Estimated by a model fitted to DFT

| Formula | Method | Remark | W$_{sep}$ [J/m²] |
|---|---|---|---|
| K (111) [Im$\bar{3}$m] on top of CoSi$_{2}$ (111) [Fm$\bar{3}$m] | ML-r2SCAN+rVV10 | - | 1.2 |
| CoAl(110) on Y2O3(110) (bixbyite structure) | ML-r2SCAN+rVV10 | this method failed a lab check: a work of adhesion's change between two substrates | 1.8 |
| ZnAl$_{2}$O$_{4}$ (110) [Fd$\bar{3}$m] on top of PbTe (110) [Fm$\bar{3}$m] | ML-r2SCAN+rVV10 | - | 0.7 |
| As (0001) [R$\bar{3}$m] on top of TiTc (111) [Pm$\bar{3}$m] | ML-r2SCAN+rVV10 | - | 2.8 |
| NbSb$_{2}$ (20$\bar{1}$) [C2/m] on top of InTe (110) [Fm$\bar{3}$m] | ML-r2SCAN+rVV10 | - | 0.8 |
| Tc (0001) [P6$_{3}$/mmc] on top of La$_{2}$BiO$_{2}$ (101) [I4/mmm] | ML-r2SCAN+rVV10 | - | 2 |
| MnGa (001) [P4/mmm] on top of LaRh (111) [Cmcm] | ML-r2SCAN+rVV10 | - | 2.7 |
| NbGa$_{3}$ (001) [I4/mmm] on top of InBi (001) [P4/nmm] | ML-r2SCAN+rVV10 | - | 1.3 |
| P4/mbm Hf3Ge2(110) on Pm-3m BaSnO3(110) | ML-r2SCAN+rVV10 | this method failed a lab check: work of separation | 3.5 |
| Pnma CoB(001) on Pm-3m PrB6(111) | ML-r2SCAN+rVV10 | - | 3.3 |
| LiBr (110) [Fm$\bar{3}$m] on top of AgAlS$_{2}$ (101) [I$\bar{4}$2d] | ML-r2SCAN+rVV10 | - | 0.4 |
| Fm-3m K2SiF6(111) on Pnma LaBO3(011) | ML-r2SCAN+rVV10 | - | 0.7 |
| Pnma CuSbS2(001) on I-4 ZnGa2Te4(100) | ML-r2SCAN+rVV10 | - | 0.3 |
| CaMnO$_{3}$ (010) [Pnma] on top of Si$_{3}$Ge (110) [P$\bar{4}$m2] [diamond structure (100)] | ML-r2SCAN+rVV10 | - | 2.9 |
| P-3m1 CaZn2As2(0001) on Fm-3m RbBr(100) | ML-r2SCAN+rVV10 | - | 0.4 |
| W (100) [Im$\bar{3}$m] on top of PtCoO$_{2}$ (0001) [R$\bar{3}$m] | ML-r2SCAN+rVV10 | - | 7.1 |